Properties predicted by machine learning.

When Al0.6875Ga0.3125Sb/In0.3125Ga0.6875Sb on InP(001) is calculated with ML-HSE06 + SOC (remark: this method failed a lab check), the CBO (second layer − the first layer) is -0.2 eV.
When the AlAsSb (Sb fraction 0.5)/GaAsSb (Sb fraction 0.5) heterojunction, (001) orientation, at the in-plane lattice constant of InAs is calculated with ML-HSE06 + SOC (remark: this method failed a lab check), the CBO (second layer − the first layer) is -0.5 eV.
We ran ML-HSE06 + SOC on the AlGaP (Al fraction 0.3125)/In0.5625Al0.3125Ga0.125P heterojunction, (110) orientation, at the in-plane lattice constant of Ge (remark: this method failed a lab check) and found that its CBO (second layer − the first layer) is 0.1 eV.
When the GaAs/Al0.625Ga0.375As0.8125P0.1875 heterojunction, (001) orientation, at the in-plane lattice constant of GaAs is calculated with ML-HSE06 + SOC (remark: this method failed a lab check), the CBO (second layer − the first layer) is 0.2 eV.
When the InGaAs (In fraction 0.25)/Ge heterojunction, (001) orientation, at the in-plane lattice constant of AlAs0.375P0.625 is calculated with ML-HSE06 + SOC (remark: this method failed a lab check), the CBO (second layer − the first layer) is 0.2 eV.
We ran ML-HSE06 + SOC on GaAs0.25Sb0.75/In0.8125Ga0.1875As0.6875P0.3125 on InP(001) (remark: this method failed a lab check) and found that its CBO (second layer − the first layer) is -0.6 eV.
When GaAs0.5Sb0.5/Al0.0625Ga0.9375P0.125Sb0.875 on In0.25Al0.75As(110) is calculated with ML-HSE06 + SOC (remark: this method failed a lab check), the CBO (second layer − the first layer) is 0.0 eV.
We ran ML-HSE06 + SOC on the InAlAs (In fraction 0.75)/ZnCdSe (Zn fraction 0.3125) heterojunction, (001) orientation, at the in-plane lattice constant of GaSb (remark: this method failed a lab check) and found that its CBO (second layer − the first layer) is 0.1 eV.
We ran ML-HSE06 + SOC on the InGaP (In fraction 0.25)/GaAs0.625P0.1875Sb0.1875 heterojunction, (001) orientation, at the in-plane lattice constant of GaAs (remark: this method failed a lab check) and found that its CBO (second layer − the first layer) is -0.1 eV.
We ran ML-HSE06 + SOC on the InAlSb (In fraction 0.3125)/In0.5Al0.125Ga0.375As0.125Sb0.875 heterojunction, (001) orientation, at the in-plane lattice constant of GaSb (remark: this method failed a lab check) and found that its CBO (second layer − the first layer) is -0.6 eV.
When the AlGaSb (Al fraction 0.75)/AlSb heterojunction, (001) orientation, at the in-plane lattice constant of In0.875Al0.125As is calculated with ML-HSE06 + SOC (remark: this method failed a lab check), the CBO (second layer − the first layer) is 0.0 eV.
When the AlAsP (P fraction 0.3125)/InGaAs (In fraction 0.1875) heterojunction, (001) orientation, at the in-plane lattice constant of AlAs is calculated with ML-HSE06 + SOC (remark: this method failed a lab check), the CBO (second layer − the first layer) is -0.2 eV.